Crystal, Method, Remark, Valence band offset (Ba0.5Sr0.5TiO3 relative to Ba0.5Sr0.5Hf0.25Ti0.75O3) [eV]
"Ba0.5Sr0.5TiO3–Ba0.5Sr0.5Hf0.25Ti0.75O3 heterointerface, (001) orientation, at the in-plane lattice constant of SrTiO3", an ML model of a dielectric-dependent hybrid + SOC, this method failed a lab check, 0.28